Compound & Symmetry & Functional & Static relative permittivity \\
\hline
Mn₂V₂Mo₂Se₃S₃ & R-3 & ML-r2SCAN meta-GGA & 20 \\